Values estimated by a neural network for known or invented materials (not first-principles results):

NaLaSe2 [R-3m], (10-14) surface, from the bulk band edges / ML-HSE06 / ionization potential 5.5 eV
HgCdS (43.75% Hg)–InAlP (75% In) heterointerface grown on In0.55Ga0.45As(110) / ML-HSE06 with spin–orbit coupling (remark: this method failed a lab check) / hole barrier from the first layer into the second -0.5 eV